Rough figures, taken from calculations and perturbed at random.

We consider a silicon-on-aluminum substitution next to a calcium-on-lanthanum substitution in rhombohedral lanthanum aluminium oxide (R-3c), for which the approximate HSE06 hybrid DFT complex binding energy for neutral pair from neutral constituents (> 0 is attractive) is 5.39 eV.
In the approximate HSE06 hybrid DFT description of migration of the Zr_Y–v_Y pair in rhombohedral yttrium oxide fluoride (R-3m, charge state -2) (remark: In r2SCAN the search met a form with two or more host atoms on other elements' sites, 3.0 eV under the path's top), the highest saddle-point energy for solute jumps is about 2.5 eV.
Checked the approximate r2SCAN meta-GGA interface segregation energy E_seg with respect to bulk Si for beryllium substituted for germanium or silicon at the interface of Si0.75Ge0.25 grown on Si(110) (0.6×10¹⁴ per cm²) (remark: the alloy is an ordered stand-in) and got about -0.34 eV.
Approximate HSE06 hybrid DFT puts the transition level ε(+/0) measured down from the CBM for a scandium-on-silicon substitution next to antisite carbon on the silicon sublattice in 4H-carborundum at 2.9 eV.
Result for the Pt(Ni) alloy at 400 K, approximate r2SCAN meta-GGA level, lowest site segregation energy ΔE_seg: -0.23 eV.
The approximate r2SCAN meta-GGA functional places the lowest energy found at a separation of 4.01 Å relative to the nearest-neighbor pair (charge state +1) for a substitutional silicon dopant next to a substitutional bismuth dopant in alpha-germanium at 0.1 eV.
According to approximate r²SCAN+rVV10 with HSE06 band edges, the valence-band edge of the bottom layer above that of the top layer for the 2D heterostructure MoSSe/HfSe2 (remark: this method failed a lab check: barrier for holes) equals -0.03 eV.
At the approximate r2SCAN meta-GGA level, the migration barrier in all three dimensions for migration of the N_Si–v_Si pair in 3C-carborundum (F-43m, charge state -1, unpaired electrons: 2) is about 5.78 eV.
For the conduction-band edge of the second layer above that of the first layer of Hg0.3125Zn0.3125Cd0.375S0.1875Se0.8125/Cd0.0625Mg0.9375S0.75Te0.25 on InP(001), approximate HSE06+SOC yields 1.44 eV.
The short answer is that the approximate r2SCAN meta-GGA highest saddle-point energy for solute jumps for migration of the Ru_Ti–v_Ti pair in hcp titanium (P6_3/mmc) is 0.7 eV.
We consider B2 TiRe(100) with an orthorhombic Cu3Ge(001) overlayer, for which the approximate r²SCAN+rVV10 ideal work of separation is 3.86 J m⁻².
We consider Be on B's site next to a vacancy of N in h-BN (P63/mmc), for which the approximate PBE0 transition level ε(2+/0) measured from the VBM is about 0.10 eV.
For an oxygen self-interstitial next to a hafnium-on-aluminum substitution in corundum (aluminum(III) oxide), the metastable transition level ε(+/0) measured down from the CBM at the approximate HSE06 hybrid DFT level of theory is about 4.80 eV.
Modelling the germanium–vacancy pair in c-elemental silicon with approximate HSE06 hybrid DFT, one finds that the complex binding energy for Fermi level at the valence band maximum (> 0 is attractive) is about -0.02 eV.
The approximate HSE06 hybrid DFT value of the complex binding energy for Hf_Si^× + v_Si′ ⇌ (Hf_Si–v_Si)′ (> 0 is attractive) for a missing silicon atom next to a hafnium-on-silicon substitution in quartz (silicon(IV) oxide) (P3_221) (remark: the host may rearrange around Hf_Si–v_Si(-1); Hf_Si–v_Si can rearrange into a lower defect) is 4.61 eV.
In approximate HSE06 hybrid DFT, the complex binding energy for In_Ga^× + v_Ga′ ⇌ (In_Ga–v_Ga)′ (> 0 is attractive) associated with a missing gallium atom next to an indium-on-gallium substitution in zinc-blende gallium monoarsenide (F-43m) (remark: In_Ga–v_Ga can rearrange into a lower defect; v_Ga can rearrange into a lower defect) is 0.2 eV.
